Estimates only: a machine-learned model predicted what each named method would give, and no value below is a calculation or measurement. Some random noise has been added.

Estimated r2SCAN puts the work of separation (relaxed, with the impurity staying on whichever surface gives the lower energy) for the interface between Pd(001) and ZrO2(110) (polar orthorhombic hafnia structure) containing C impurities at 1.3e15 cm⁻² (remark: not checked against measurements) at 0.8 J/m².
The relaxed interfacial work of separation obtained with estimated r2SCAN+rVV10 for Al(001) on MgO(001) (rock salt structure) with O at 0.20 monolayer coverage between them (remark: this method failed a lab check: a work of adhesion's change between two substrates) is 0.8 J/m2.
When the RuAl(110)/WC-ended W2C(110) (ζ-Fe2N structure) junction incorporating C impurities at 1.3e15 cm⁻² (remark: not checked against measurements) is treated with estimated r2SCAN, the relaxed film-substrate work of separation is 2.4 J/m2.
In the estimated r2SCAN+rVV10 description of the RuAl(110)/α-MoB-type MoB(112) boundary decorated with C at an areal density of 7.8 nm^-2 (remark: this method has passed no lab check, and failed one on pairs that react), the relaxed interfacial work of separation is 4.3 J/m2.
[estimated r2SCAN+rVV10] The work of separation (relaxed separated slabs minus the joined interface, per unit area, with the impurity on its preferred side) for Ag(001) bonded to Ti-ended Mn5Si3-type Ti5Si3(0001) with an amount of N equivalent to 2/3 ML in between (remark: this method has passed no lab check, and failed one on pairs that react) is 0.8 J/m².
The work of separation (relaxed separated slabs minus the joined interface, per unit area, with the impurity on its preferred side) that estimated r2SCAN+rVV10 assigns to Ag(111) bonded to TaN-ended Ta2N(-12-11) (ε-Fe2N structure) with F at an areal density of 8.8 nm^-2 in between (remark: this method has passed no lab check, and failed one on pairs that react) is about 0.5 J/m².
In the estimated r2SCAN description of the Pb(001)/Mo2C(101) (ζ-Fe2N structure) stack with 8.6e14 Cl atoms per square centimetre between the layers (remark: not checked against measurements), the separation energy per unit area (after relaxation, impurity kept on the side that minimizes the energy) is about 0.0 J/m2.
For the Ru(0001)/PdCoO2(01-12) (delafossite structure) stack with B impurities at 4.4e14 cm⁻² between the layers (remark: this method has passed no lab check, and failed one on pairs that react), the impurity-modified work of separation at the estimated r2SCAN+rVV10 level of theory is 2.9 J/m2.
At the estimated r2SCAN+rVV10 level, the work of separation (relaxed separated slabs minus the joined interface, per unit area, with the impurity on its preferred side) for an interface holding an amount of Cl equivalent to 1 ML between Nb(110) and niobium monoxide-type NbO(110) (remark: this method has passed no lab check, and failed one on pairs that react) is 1.7 J/m2.
For a system consisting of TiN(001) on HfO2(111) (baddeleyite structure) with 9.2e14 atoms/cm² of S where the two meet (remark: not checked against measurements), the estimated r2SCAN relaxed separation work is 0.2 J/m².
